Surrogate-model predictions

ML-predicted r2SCAN+rVV10 run on YbSi₂(101̄1) (P6/mmm)/TiB₂(0001) (P6/mmm) stack finished: interface separation energy = 3.98 J m-2
ML-predicted r2SCAN+rVV10 run on W(100) (Pm3̄n)/ErAs(100) (Fm3̄m) stack finished: interface separation energy = 2.64 J m-2
ML-predicted r2SCAN+rVV10 run on VC(110) covered by Ag(001) (remark: this method has passed no lab check, and failed one on pairs that react) finished: work of interfacial separation per unit area = 2.47 J m-2
ML-predicted r2SCAN+rVV10 run on Au(110) (Fm3̄m)/ScPt₃(110) (Pm3̄m) stack finished: interface separation energy = 3.77 J m-2
ML-predicted r2SCAN+rVV10 run on Y₂BiO₂(101) (I4/mmm)/Pd₂Ge(112̄1) (P6̄2m) stack finished: interface separation energy = 1.41 J m-2
ML-predicted r2SCAN+rVV10 run on Sb₂O₃(100) covered by Sn(100) (remark: this method failed a lab check: a work of adhesion's change between two substrates) finished: work of interfacial separation per unit area = 0.23 J m-2
ML-predicted r2SCAN+rVV10 run on R-3 TiNb3O6(10-11) on Immm Sr2PdO3(001) finished: interface separation energy = 1.6 J m-2
ML-predicted r2SCAN+rVV10 run on Fe(110) (Im3̄m)/Ni₂In₃(011̄1) (P3̄m1) stack finished: interface separation energy = 2.65 J m-2
ML-predicted r2SCAN+rVV10 run on P-4m2 Ga2AsP(100) [zincblende (110)] on Pm-3m RbAu(110) finished: interface separation energy = 0.79 J m-2
ML-predicted r2SCAN+rVV10 run on BN(100) (F4̄3m)/Cu₂ZnGeS₄(001) (I4̄2m) stack finished: interface separation energy = 1.5 J m-2
ML-predicted r2SCAN+rVV10 run on WS₂(0001) (P6₃/mmc)/SrMg₂N₂(0001) (P3̄m1) stack finished: interface separation energy = 0.56 J m-2
ML-predicted r2SCAN+rVV10 run on ZnSiN₂(100) (Pna2₁)/Rb₂S₃(110) (Cmc2₁) stack finished: interface separation energy = 0.61 J m-2